Machine-learning estimates, not calculations

With ML-estimated r²SCAN+rVV10, we obtain for the fcc Au (100)/rock-salt HoS (100) interface an interface separation energy of 1.97 J/m². With ML-estimated r²SCAN+rVV10, we obtain for Ni (111)/CaCO₃ (101̄4) (remark: this method failed a lab check: a work of adhesion's change between two substrates) a work of interfacial separation per unit area of 0.87 J/m². Calculations on the orthorhombic SrRuO₃ (010)/tetragonal ZrAl₃ (001) interface with ML-estimated r²SCAN+rVV10 yield an interface separation energy of 4.82 J/m². Calculations on Co (0001)/LiYF₄ (101) with ML-estimated r²SCAN+rVV10 (remark: this method failed a lab check: a work of adhesion's change between two substrates) yield a work of interfacial separation per unit area of 0.48 J/m². Calculations on the D022 NbGa₃ (001)/orthorhombic GeSe (001) interface with ML-estimated r²SCAN+rVV10 (remark: this method failed a lab check: work of separation) yield an interface separation energy of 0.95 J/m². With ML-estimated r²SCAN+rVV10, we obtain for the AlB2-type ThNi₂ (101̄1)/TiSi₂ (010) [Cmcm] interface an interface separation energy of 3.7 J/m². Calculations on I-42d CdSiAs2(110) on P-3m1 CaMg2N2(10-11) with ML-estimated r²SCAN+rVV10 yield an interface separation energy of 0.85 J/m². With ML-estimated r²SCAN+rVV10, we obtain for the CsCl-type NdCd (111)/α-Ti₃AlC₂ (0001) interface an interface separation energy of 3.04 J/m². With ML-estimated r²SCAN+rVV10, we obtain for Fm-3m ScSb(100) on Fm-3m ScN(100) (remark: this method failed a lab check: work of separation) an interface separation energy of 0.78 J/m². Calculations on Fd-3m LaRh2(110) on P6/mmm MgB2(10-11) with ML-estimated r²SCAN+rVV10 yield an interface separation energy of 3.09 J/m². Calculations on I-4 Zr3Te(110) on Pm-3m MgPd(110) with ML-estimated r²SCAN+rVV10 yield an interface separation energy of 2.82 J/m². Calculations on the post-perovskite CaPtO₃ (011)/hexagonal KSnAs (101̄0) interface with ML-estimated r²SCAN+rVV10 yield an interface separation energy of 1.57 J/m². With ML-estimated r²SCAN+rVV10, we obtain for the TaN (101̄1) [P6̄2m]/spinel MgSc₂S₄ (100) interface (remark: this method failed a lab check: work of separation) an interface separation energy of 1.69 J/m². With ML-estimated r²SCAN+rVV10, we obtain for P63/mmc Mg(0001) on P4/nmm NaMgAs(101) (remark: this method failed a lab check: work of separation) an interface separation energy of 0.54 J/m². Calculations on the cubic LiCl (100)/monoclinic V₂O₅ (001) interface with ML-estimated r²SCAN+rVV10 yield an interface separation energy of 0.23 J/m². Calculations on the cubic MgSe₂ (110)/cubic Si (110) interface with ML-estimated r²SCAN+rVV10 yield an interface separation energy of 1.76 J/m². Calculations on R-3c LaCuO3(01-12) on P-421c Pd4S(110) with ML-estimated r²SCAN+rVV10 yield an interface separation energy of 2.64 J/m². With ML-estimated r²SCAN+rVV10, we obtain for the cubic Nb₃Sn (111)/hexagonal Ti₅Si₃ (0001) interface an interface separation energy of 4.18 J/m². With ML-estimated r²SCAN+rVV10, we obtain for P-31m SrSb2O6(10-12) on P4/nmm CaHCl(001) an interface separation energy of 0.6 J/m². With ML-estimated r²SCAN+rVV10, we obtain for the cubic Ir (110)/cubic LiBr (100) interface (remark: this method failed a lab check: work of separation) an interface separation energy of 0.99 J/m². Calculations on Fd-3m HfW2(111) on R-3m NaLuS2(10-14) with ML-estimated r²SCAN+rVV10 (remark: this method failed a lab check: work of separation) yield an interface separation energy of 1.52 J/m². Calculations on the body-centered tetragonal In (001)/TiSi₂ (111) [Fddd] interface with ML-estimated r²SCAN+rVV10 yield an interface separation energy of 1.31 J/m². With ML-estimated r²SCAN+rVV10, we obtain for Au(001) on LaInO3(100) (orthorhombic perovskite structure) (remark: this method failed a lab check: a work of adhesion's change between two substrates) a work of interfacial separation per unit area of 1.12 J/m². With ML-estimated r²SCAN+rVV10, we obtain for Nb (110)/quartz-structured GeO₂ (0001) (remark: this method failed a lab check: a work of adhesion's change between two substrates) a work of interfacial separation per unit area of 2.06 J/m². Calculations on the cubic CoSi₂ (111)/D022 NbGa₃ (101) interface with ML-estimated r²SCAN+rVV10 yield an interface separation energy of 2.92 J/m². Calculations on Pm-3m MgAg(110) on Fm-3m CaTe(100) with ML-estimated r²SCAN+rVV10 (remark: this method failed a lab check: work of separation) yield an interface separation energy of 0.61 J/m². With ML-estimated r²SCAN+rVV10, we obtain for the rhombohedral NaInSe₂ (101̄4)/orthorhombic SrHfO₃ (101) interface an interface separation energy of 1.02 J/m². With ML-estimated r²SCAN+rVV10, we obtain for the tetragonal W₂B (101)/rhombohedral TlErS₂ (0001) interface (remark: this method failed a lab check: work of separation) an interface separation energy of 0.94 J/m². Calculations on the bcc Ta (100)/TiSi₂ (010) [Cmcm] interface with ML-estimated r²SCAN+rVV10 yield an interface separation energy of 4.49 J/m². Calculations on the hexagonal YCu₅ (101̄0)/hexagonal WC (101̄0) interface with ML-estimated r²SCAN+rVV10 yield an interface separation energy of 3.84 J/m². Calculations on the cubic ScPt₃ (111)/cubic YZn (111) interface with ML-estimated r²SCAN+rVV10 yield an interface separation energy of 3.32 J/m². With ML-estimated r²SCAN+rVV10, we obtain for Pa-3 PdAs2(100) on Pm-3m BaZrO3(110) (remark: this method failed a lab check: work of separation) an interface separation energy of 0.94 J/m².